# Surrogate-model predictions for real and hypothetical materials (not calculations)

| compound | space group | case | method | result |
|---|---|---|---|---|
| Bi/AlAs (001) | - | - | ML-r2SCAN | interfacial energy 0.77 J m-2 |
| fcc In | - | dilute Au impurity | ML-r2SCAN | solution energy E_sol (elemental solute reference) 0.00 eV |
| GeMoO4 | C2/m, no. 12 | - | ML-r2SCAN | E_form -1.94 eV atom⁻¹ |
| La2CuTiO6 | P2/c, no. 13 | - | ML-HSE06 | E_form -2.93 eV atom⁻¹ |
| CdZnGeSe4 | I-4, no. 82 | (103) surface | ML-r²SCAN+rVV10 | surface energy γ 0.61 J m-2 |
| BiAuS3 | Pbcm, no. 57 | - | ML-r2SCAN | ε_elec from r2SCAN 12.1 |
| Y3HoTa4C8 | Pcca, no. 54 | - | ML-r²SCAN, quasi-harmonic to first order | r2SCAN-calculated average linear thermal expansivity at T = 300 K 6.5 10⁻⁶/K |
| Cs4Bi3AlSe8 | Cc, no. 9 | - | ML-r²SCAN+rVV10 | E_form -0.99 eV atom⁻¹ |